Estimated by a model fitted to DFT

{"formula": "C49 ZrSi2(021)/hexagonal LiPd(10-11) interface", "xc": "surrogate r2SCAN+rVV10", "work of separation [J/m²]": 2.7}
{"formula": "hexagonal ZrB2(0001)/rhombohedral PdCoO2(01-12) interface", "xc": "surrogate r2SCAN+rVV10", "work of separation [J/m²]": 4.4}